{"compound": "Cs2PdI3Br", "space_group": "Amm2", "method": "ML-HSE06 hybrid DFT", "predicted smallest same-k valence-to-conduction gap with SOC [eV]": 2.08}
{"compound": "Al4Ag4TeSe3O4", "space_group": "I2_12_12_1", "system": "T/K = 300", "method": "ML-r²SCAN+rVV10", "lattice thermal conductivity κl in the c direction [W m-1 K-1]": 0.65}
{"compound": "PrRhAs", "space_group": "P-62m", "method": "ML-r2SCAN meta-GGA", "ε″ (interband, 0.5 eV)": 32.2}
{"compound": "KHf2(AsO4)3", "space_group": "R-3c", "method": "ML-r2SCAN meta-GGA", "r2SCAN band gap without spin-orbit coupling [eV]": 5.27}
{"compound": "Mo(PO4)F", "space_group": "C2/m", "method": "ML-r²SCAN+U", "density [g/cm^3]": 3.80}
{"compound": "In4Cu4Zn3FeSc4O20", "space_group": "Pm", "method": "ML-r²SCAN+U", "magnetization [T]": 0.010}
{"compound": "MgGa5", "space_group": "I4/mcm", "method": "ML-r2SCAN meta-GGA", "ε″ (interband, 1 eV)": 91}
{"compound": "Y3Pd7Ge4", "space_group": "C2/m", "method": "ML-r2SCAN meta-GGA", "C13 [GPa]": 98}
{"compound": "La2CdO4", "space_group": "Cmce", "method": "ML-r²SCAN+U and HSE06", "intensity of the strongest IR band [km/mol]": 1438}
{"compound": "AlI2", "space_group": "Pnma", "method": "ML-r²SCAN+rVV10 shifted to the HSE06 gap", "energy at which direct absorption first reaches 10 per micrometre [eV]": 3.79}
{"compound": "Ba3NiPt2Zn3", "space_group": "P-62m", "method": "ML-r2SCAN meta-GGA", "reflectivity at 450 nm [%]": 44.9}
{"compound": "Nd4TaNbO10", "space_group": "I4/m", "method": "ML-r2SCAN meta-GGA", "hole effective mass along the c axis [mₑ]": 3.5}
{"compound": "Ca4GaTiO", "space_group": "Cmcm", "method": "ML-r2SCAN meta-GGA", "RMS Fermi velocity [×10⁵ m/s]": 2.40}
{"compound": "CaIn2Se2SO", "space_group": "Cccm", "method": "ML-r²SCAN+rVV10 and r²SCAN", "average energy of the polar longitudinal-optic modes [meV]": 28.8}
{"compound": "Rb3Na3CaBr8", "space_group": "R-3m", "method": "ML-r²SCAN+rVV10", "electron DOS mass mde [mₑ]": 0.38}
{"compound": "V4Mo3Tc", "space_group": "R-3m", "method": "ML-r²SCAN+rVV10", "lowest plasmon frequency [eV]": 11.0}